# Approximate values from a learned model for possibly hypothetical materials

Calculations on Li$_2$Al$_2$Ta$_2$O$_9$ (lithium aluminum tantalum oxide) in P$\bar{3}$c1 with ML-HSE yield a predicted band-gap energy of 5.64 eV.
With ML-HSE, we obtain for Mo2OsIrN in P1 a predicted band-gap energy of 0.00 eV.
Calculations on Zn$_{27}$(TeO)(O$_2$)$_{26}$ in I4mm with ML-GW (G0W0 from r2SCAN) yield a predicted band-gap energy of 3.81 eV.
Calculations on C$_6$H$_{12}$N$_2$O$_7$P$_2$ in P$\bar{1}$ with ML-HSE yield a predicted band-gap energy of 5.46 eV.
Calculations on Sr$_6$Sb$_3$P in P2$_1$/c with ML-HSE yield a predicted band-gap energy of 1.39 eV.
With ML-HSE, we obtain for TaNi$_4$O (tantalum nickel oxide) in F$\bar{4}$3m a predicted band-gap energy of 0.00 eV.
With an ML model of an optimally tuned hybrid with spin-orbit coupling, we obtain for K$_2$CdGeS$_4$ in I$\bar{4}$ a predicted band-gap energy of 4.29 eV.
With ML-HSE06+D3, we obtain for PtSi2S6 in R-3 a predicted band-gap energy of 2.16 eV.